Estimated by a model fitted to DFT

Q: What does estimated r2SCAN give for As_i [+5] in LiTaO3 in R3c (rhombohedral)?
A: The energy barrier for diffusion (excluding formation) is 2.42 eV.

Task: estimate the estimated r2SCAN result for mobile interstitial W [0] in GeO2 in P3121 (α-quartz).
Answer: diffusion barrier 1.8 eV